formula, space group, case, functional, remark, result
orthorhombic titanium digermanide (111) deposited on titanium dioxide (101) [I4_1/amd], -, -, ML-r2SCAN+rVV10, this method failed a lab check, work of separation 0.59 J/m^2
Zn0.56Si0.37Nb0.07O1.475 glass, -, -, ML-DFT (r2SCAN), a learned potential made the glass, low-frequency dielectric constant 9.3
KGdMgMoO6, P21, -, ML-hybrid DFT (HSE06), -, estimated bandgap energy 3.96 eV
P63/mmc K3Sb(0001) on P-3m1 SnS2(0001), -, -, ML-r2SCAN+rVV10, this method failed a lab check, work of separation 0.58 J/m^2
Zr0.62Y0.18B0.2 glass, -, -, ML-DFT (r2SCAN), a learned potential made the glass, dens. 5.78 g/cm3
Ge1 Mg1 S3, "R3c, no. 161", -, ML-TASK, -, estimated bandgap energy 1.49 eV
amorphous Fe70Si30 oxide, -, -, ML-r2SCAN+rVV10, a learned potential made the glass, formation energy per atom (E_form) -2.40 eV/atom
rhombohedral copper aluminum oxide (01-12)/hexagonal molybdenum diselenide (0001) interface, -, -, ML-r2SCAN+rVV10 with HSE06 band edges, -, band offset VBM(CuAlO2) − VBM(MoSe2) -0.48 eV
Ni, Fm-3m, dilute Ti solute, ML-DFT (r2SCAN), -, heat of solution ΔH_sol from the pure element -1.45 eV
Ga3 Hf6 O1 Sc1 Ti7, "I-4, no. 82", -, ML-DFT (r2SCAN), -, bulk resistivity at room temperature 158 μΩ-cm
Ag1 Cr3 Mg2, "R-3m, no. 166", -, ML-DFT (r2SCAN), -, bulk resistivity at room temperature 36.3 μΩ-cm
Ca3ZnGa2BN5, P63/mmc, -, ML-DFT (r2SCAN), without LO-TO splitting, maximum zone-center phonon frequency (no LO-TO splitting) 1566 1/cm
Pd5Au6In, Cmmm, -, ML-DFT (r2SCAN), -, Drude plasma energy ħΩ_p 5.76 eV
amorphous SiO2/HfO2 with an oxide layer of 75% Sr and 25% V, -, -, ML-DFT (r2SCAN), a learned potential made the glass; this method failed a lab check; the HfO2 is largely crystalline, gate threshold voltage shift -0.917 V
Rh3Te4, C2/m, -, ML-r2SCAN+rVV10, -, Drude plasma energy ħΩ_p 3.10 eV
stack of two TaCo2Te2 monolayers, -, -, ML-r2SCAN+rVV10, this method failed a lab check, work of separation 0.378 J/m^2
a-Al0.8Ta0.2O1.7/SiGe3 stack, -, -, ML-r2SCAN with hybrid band edges, a learned potential made the glass; this method failed a lab check, conduction band discontinuity (barrier for electrons) 2.20 eV
NaLiCa2Br6, R3, -, ML-r2SCAN+rVV10, -, effective mass of electrons 0.38 m_e
Si3 V2 Zn1, "P4/mmm, no. 123", (311) slab, ML-RPBE, -, RPBE adsorption energy of CO -1.29 eV
interface between largely disordered BaLa and a-Al2O3, -, -, ML-DFT (r2SCAN), a learned potential made the glass; this method failed a lab check, effective metal work function 3.19 eV
InGaAs2(001)/WRh3 interface, -, -, ML-r2SCAN with HSE06 band edges, this method failed a lab check, n-type Schottky barrier height 0.05 eV
Al6 Co2 O14 Sr1, "Pm, no. 6", -, ML-hybrid DFT (HSE06), -, estimated bandgap energy 2.84 eV
Ge1 O4 Ti1, "I4_1/a, no. 88", (001) slab, ML-DFT (r2SCAN), -, DFT-r2SCAN adsorption energy of atomic sulfur 1.08 eV
As2 Ga1 Li3, "Ibam, no. 72", (011) slab, ML-r2SCAN+rVV10, -, IP 3.99 eV